None of the values below was calculated or measured; each is a machine-learned estimate of what the named method would yield. Some random noise has been added.

Question: For the Sc(0001)/B-ended aluminium diboride-type ZrB2(0001) stack with H at 11.5 atoms per nm² between the layers (remark: this method has passed no lab check, and failed one on pairs that react), what is the work of separation (relaxed, with the impurity staying on whichever surface gives the lower energy) in ML-estimated r2SCAN+rVV10? Answer: 6.8 J/m².
For interstitial Pt sitting between the HfGe (FeB type) film and the Si(001) surface (remark: an idealized interface), the bulk-to-interface transfer energy (dopant energy at the best interface site minus that in the semiconductor) at the ML-estimated r2SCAN level of theory is about -2.83 eV.
As for a single vanadium interstitial where Ti2In5 (relaxed from COD 7222709) meets Si(111) (remark: an idealized interface), the segregation energy (minimum dopant energy over interface sites minus its energy within the semiconductor) with ML-estimated r2SCAN comes out at about -1.6 eV.
The value we adopt for the ML-estimated r2SCAN relaxed separation work (lower of the values for leaving the impurity on the film or on the substrate) of the Cr(110)/LiCl(001) (rock salt structure) interface with a sheet density of 9.7e14 N atoms per cm² (remark: not checked against measurements) is about 0.10 J/m2.
Density functional theory with ML-estimated HSE06 puts the pair binding energy (energy of the isolated neutral defects minus that of the neutral pair) for C on a host lattice site and a single Li interstitial side by side in germanium at 0.12 eV.
The predicted interfacial segregation energy for an interface between ScPt and Si(111) containing a single N atom replacing Si (remark: an idealized interface), using ML-estimated r2SCAN, is -1.4 eV.
